ML estimates for possibly hypothetical materials.

Pt5Ni7Ga3Ta42Sr14 (Cccm, orthorhombic) by ML-r2SCAN -> estimated band gap 0.00 eV